1. SrCoAs2 [Cmcm], (001)-oriented surface: ML-r2SCAN E_vac − EF 3.6 eV
2. Pt5Y2 [Cccm], (110)-oriented surface: ML-r2SCAN E_vac − EF 4.2 eV
3. PbO2 [P42/mnm], (100)-oriented surface: ML-PBEsol E_vac − EF 6.9 eV
4. CaFe4B4 [P42/n], (110)-oriented surface: ML-r2SCAN E_vac − EF 2.7 eV